Machine-learning estimates, not calculations

## monoclinic ZrO2 (P21/c), substitutional Li on the Zr site adjacent to Ti at a site normally held by Zr
ML-estimated HSE06 results
pair binding energy at total charge +1: 0.31 eV

## zinc-blende GaAs (F-43m), 1NN complex of a single H interstitial with Be occupying one Ga site
ML-estimated HSE06 results
binding energy associated with Be_Ga(-1) + H_i(+1) → Be_Ga–H_i(0): 0.74 eV

## zinc-blende BAs, W_B-Y_B pair
estimated HSE06 results
binding energy of the neutral pair: 0.22 eV

## monoclinic HfO2, K_i defect with the Cu_i defect as its nearest neighbour
surrogate HSE06 results
binding energy, neutral complex from neutral partners: 1.47 eV

## 4H-SiC, 1NN complex of As occupying one Si site with the Mg-on-C substitution
ML-HSE06 results
neutral complex dissociation energy: 3.21 eV

## InGaZnO4 (P2/m), migration of interstitial Co, ordered crystalline, charge +1
ML-predicted r2SCAN results
hopping barrier for long-range diffusion: 0.54 eV

## orthorhombic Si2N2O, S replacing an O atom paired with Se on the O site
surrogate HSE06 results
binding energy for E_F pinned at mid-gap: 0.11 eV

## A-La2O3, Co_i-Mn_i pair
ML-estimated HSE06 results
fixed-charge binding energy (q = +3): 0.05 eV